Machine-learning estimates, not calculations

When an orthorhombic CaBr2(010)/monoclinic HgCdO2(100) junction is calculated with ML-predicted r2SCAN+rVV10, the work of separation is 0.9 J/m².